ML-r2SCAN predicts that CrFe2Pt3 (P4/mmm) has a universal anisotropy index A^U of 0.54.